Surrogate-model predictions

Calculations on Sb on Si's site next to interstitial Na in zinc-blende SiGe (space group F-43m) (an ordered alloy) with ML-HSE06 hybrid DFT yield an association energy (positive if bound) for Fermi energy at the conduction band edge of 0.1 eV.
Calculations on substitutional hafnium on the germanium site adjacent to substitutional arsenic on the germanium site in hexagonal GeO2 with ML-estimated HSE06 hybrid DFT yield an association energy (positive if bound) for neutral pair from neutral constituents of 0.44 eV.
With estimated HSE06 hybrid DFT, we obtain for beryllium in an interstitial position adjacent to substitutional zirconium on the hafnium site in monoclinic HfO2 (space group P21/c) an association energy (positive if bound) for Fermi level at the host's own trapped hole's level of 0.05 eV.
Calculations on substitutional phosphorus on the carbon site adjacent to substitutional nitrogen on the silicon site in 4H-SiC with ML-predicted HSE06 hybrid DFT yield an association energy (positive if bound) for N_Si^{+} + P_C^{+} → (N_Si–P_C)^{2+} of 0.48 eV.
With ML-estimated HSE06 hybrid DFT, we obtain for Ga on W's site next to P on S's site in 2H-WS2 (space group P63/mmc) an association energy (positive if bound) for neutral pair from neutral constituents of 0.31 eV.
Calculations on substitutional scandium on the cadmium site adjacent to substitutional sulfur on the tellurium site in Cd1 Te1 with ML-estimated HSE06 hybrid DFT yield an association energy (positive if bound) for S_Te^{0} + Sc_Cd^{+} → (S_Te–Sc_Cd)^{+} of 0.09 eV.
Calculations on S on N's site next to interstitial Na in BN (space group F-43m) with ML-predicted HSE06 hybrid DFT yield an association energy (positive if bound) for Fermi energy at the valence band edge of -0.95 eV.
Calculations on chromium in an interstitial position adjacent to substitutional phosphorus on the nitrogen site in Ga1 N1 with ML-estimated HSE06 hybrid DFT yield an association energy (positive if bound) for neutral pair from neutral constituents of 0.38 eV.
Calculations on substitutional carbon on the tungsten site adjacent to substitutional beryllium on the tungsten site in 2H-WSe2 with ML-predicted HSE06 hybrid DFT yield an association energy (positive if bound) for Fermi energy at the conduction band edge of -1.05 eV.
Calculations on vanadium in an interstitial position adjacent to substitutional silicon on the tin site in tetragonal rutile SnO2 with ML-predicted HSE06 hybrid DFT yield an association energy (positive if bound) for Si_Sn^{0} + vanadium_i^{3+} → (Si_Sn–vanadium_i)^{3+} of 1.09 eV.
With ML-estimated HSE06 hybrid DFT, we obtain for substitutional nitrogen on the oxygen site adjacent to substitutional boron on the silicon site in zircon-type ZrSiO4 an association energy (positive if bound) for B_Si^{-} + N_O^{0} → (B_Si–N_O)^{-} of 0.28 eV.
With estimated HSE06 hybrid DFT, we obtain for substitutional magnesium on the gallium site adjacent to substitutional boron on the zinc site in monoclinic Ga1 In1 O4 Zn1 (space group P2/m) (ordered arrangement of the alloy atoms) an association energy (positive if bound) for neutral pair from neutral constituents of 3.11 eV.
Calculations on interstitial silicon adjacent to hydrogen in an interstitial position in Si with ML-HSE06 hybrid DFT yield an association energy (positive if bound) for H_i^{+} + Si_i^{0} → (H_i–Si_i)^{+} of 2.53 eV.
With ML-estimated HSE06 hybrid DFT, we obtain for substitutional tungsten on the zinc site adjacent to substitutional gallium on the tellurium site in Te1 Zn1 an association energy (positive if bound) for Fermi energy at mid-gap of 0.73 eV.
With ML-predicted HSE06 hybrid DFT, we obtain for substitutional selenium on the nitrogen site adjacent to substitutional phosphorus on the silicon site in beta-Si3N4 (space group P63/m) an association energy (positive if bound) for P_Si^{-} + Se_N^{+} → (P_Si–Se_N)^{0} of 2.08 eV.
With estimated HSE06 hybrid DFT, we obtain for substitutional titanium on the aluminum site adjacent to substitutional selenium on the oxygen site in alpha-Al2O3 (space group R-3c) an association energy (positive if bound) for neutral pair from neutral constituents of 0.28 eV.
With surrogate HSE06 hybrid DFT, we obtain for P on Ge's site next to Te on Ge's site in diamond-cubic Ge (space group Fd-3m) an association energy (positive if bound) for P_Ge^{+} + Te_Ge^{2+} + 2 e⁻ → (P_Ge–Te_Ge)^{+} of 0.33 eV.
With surrogate HSE06 hybrid DFT, we obtain for Hf on Y's site next to Sn on Y's site in cubic Y2O3 (space group Ia-3) an association energy (positive if bound) for Hf_Y^{+} + Sn_Y^{-} → (Hf_Y–Sn_Y)^{0} of 0.42 eV.
Calculations on Al on Si's site next to As on Hf's site in HfSiO4 (space group I41/amd) with ML-HSE06 hybrid DFT yield an association energy (positive if bound) for Fermi energy at mid-gap of 0.79 eV.
Calculations on substitutional silicon on the zinc site adjacent to substitutional indium on the zinc site in Se1 Zn1 with ML-estimated HSE06 hybrid DFT yield an association energy (positive if bound) for Fermi energy at the valence band edge of -0.61 eV.
Calculations on substitutional oxygen on the fluorine site adjacent to substitutional aluminum on the calcium site in cubic CaF2 with ML-estimated HSE06 hybrid DFT yield an association energy (positive if bound) for Al_Ca^{+} + O_F^{0} → (Al_Ca–O_F)^{+} of 0.55 eV.
With ML-HSE06 hybrid DFT, we obtain for interstitial oxygen adjacent to substitutional boron on the lanthanum site in hexagonal La2O3 (space group P-3m1) an association energy (positive if bound) for B_La^{0} + O_i^{2-} → (B_La–O_i)^{2-} of 0.81 eV.
Calculations on substitutional tellurium on the oxygen site adjacent to substitutional lanthanum on the silicon site in orthorhombic N2 O1 Si2 (space group Cmc21) with ML-HSE06 hybrid DFT yield an association energy (positive if bound) for La_Si^{0} + Te_O^{0} → (La_Si–Te_O)^{0} of 1.95 eV.
With ML-estimated HSE06 hybrid DFT, we obtain for substitutional oxygen on the phosphorus site adjacent to substitutional hafnium on the gallium site in Ga1 P1 an association energy (positive if bound) for Hf_Ga^{+} + O_P^{+} → (Hf_Ga–O_P)^{2+} of 0.01 eV.
Calculations on substitutional beryllium on the titanium site adjacent to substitutional beryllium on the titanium site in rutile TiO2 (space group P42/mnm) with ML-HSE06 hybrid DFT yield an association energy (positive if bound) for Fermi level at the host's own trapped hole's level of 0.77 eV.
Calculations on Cu on In's site next to interstitial H in bixbyite In2O3 (space group Ia-3) with ML-estimated HSE06 hybrid DFT yield an association energy (positive if bound) for Cu_In^{-} + H_i^{+} → (Cu_In–H_i)^{0} of 1.02 eV.
Calculations on Ca on In's site next to a vacancy of In in zinc-blende InP (space group F-43m) with estimated HSE06 hybrid DFT yield an association energy (positive if bound) for neutral pair from neutral constituents of 1.42 eV.
Calculations on lithium in an interstitial position adjacent to substitutional germanium on the hafnium site in monoclinic Hf1 O4 Zr1 (space group Pc) (ordered arrangement of the alloy atoms) with ML-HSE06 hybrid DFT yield an association energy (positive if bound) for Fermi level at the host's own trapped hole's level of 0.22 eV.
Calculations on substitutional scandium on the titanium site adjacent to substitutional beryllium on the titanium site in tetragonal SrTiO3 with surrogate HSE06 hybrid DFT yield an association energy (positive if bound) for Be_Ti^{0} + Sc_Ti^{-} + h⁺ → (Be_Ti–Sc_Ti)^{0} of 0.43 eV.
With ML-predicted HSE06 hybrid DFT, we obtain for substitutional tungsten on the zirconium site adjacent to substitutional scandium on the zirconium site in monoclinic ZrO2 (space group P21/c) an association energy (positive if bound) for Sc_Zr^{-} + W_Zr^{0} → (Sc_Zr–W_Zr)^{-} of 0.08 eV.
With estimated HSE06 hybrid DFT, we obtain for substitutional tungsten on the molybdenum site adjacent to substitutional silicon on the molybdenum site in molybdenite (MoS2) (space group P63/mmc) an association energy (positive if bound) for neutral pair from neutral constituents of -0.17 eV.
With ML-estimated HSE06 hybrid DFT, we obtain for substitutional niobium on the silicon site adjacent to substitutional gallium on the oxygen site in α-quartz SiO2 an association energy (positive if bound) for Ga_O^{-} + Nb_Si^{+} → (Ga_O–Nb_Si)^{0} of 3.01 eV.